Neural-network predictions for real and hypothetical materials:

Formula  Space group  System  Functional  VBM depth below vacuum [eV]
Ca2ZnGe2O7  C2/m  (1 0 0) slab, from the bulk band edges  ML-HSE06  6.94